{"compound": "stack of two VNiTe3 monolayers", "method": "ML-r2SCAN+rVV10", "remark": "this method failed a lab check", "work of separation [J/m²]": 0.366}
{"compound": "stack of two Ta2Se2O7H2 monolayers", "method": "ML-r2SCAN+rVV10", "remark": "this method failed a lab check", "work of separation [J/m²]": 0.428}